Machine-learning estimates, not calculations

the ZnO(11−20) (wurtzite type)–Pt₃Sn(111) interface was studied in ML-r2SCAN+rVV10 (remark: this method failed a lab check: a work of adhesion's change between two substrates), where its ideal work of separation (W_sep) equals 1.5 J/m^2. ScSe(100) (Fm-3m)/MgO₂H₂(0001) (P-3m1) was studied in ML-r2SCAN+rVV10 (remark: this method failed a lab check: work of separation), where its separation work equals 0.3 J/m^2. Pmc21 AlInN2(010) [wurtzite (10-10)] on Pnma GdGaO3(110) was studied in ML-r2SCAN+rVV10, where its separation work equals 2.14 J/m^2. Within ML-r2SCAN+rVV10, Fm-3m Cu(100) on I4mm BaSrTi2O6(110) [perovskite (100)] (remark: this method failed a lab check: work of separation) is found to have a separation work of 1.42 J/m^2. the CaF₂(110) (fluorite type)–Pb(001) interface was studied in ML-r2SCAN+rVV10 (remark: this method failed a lab check: a work of adhesion's change between two substrates), where its ideal work of separation (W_sep) equals 0.3 J/m^2. the TiN(001) (rock salt type)–Re(0001) interface was studied in ML-r2SCAN+rVV10 (remark: this method has passed no lab check, and failed one on pairs that react), where its ideal work of separation (W_sep) equals 2.41 J/m^2. NbRu(101) (P4/mmm)/AlB₂(10-11) (P6/mmm) was studied in ML-r2SCAN+rVV10, where its separation work equals 3.99 J/m^2. CaO₂H₂(0001) (P-3m1)/Al₂O₃(0001) (R-3c) was studied in ML-r2SCAN+rVV10, where its separation work equals 1.22 J/m^2. YGa₂(0001) (P6/mmm)/W₂C(101) (Pbcn) was studied in ML-r2SCAN+rVV10, where its separation work equals 3.53 J/m^2. Within ML-r2SCAN+rVV10, NaYS₂(0001) (R-3m)/Ba₂PCl(0001) (R-3m) is found to have a separation work of 0.15 J/m^2. PbTe(111) (Fm-3m)/BeO(0001)B (P6₃mc) was studied in ML-r2SCAN+rVV10, where its separation work equals 0.55 J/m^2. Within ML-r2SCAN+rVV10, I-42m Cu2CdSnTe4(103) on P63/mmc CuScO2(10-10) is found to have a separation work of 0.58 J/m^2.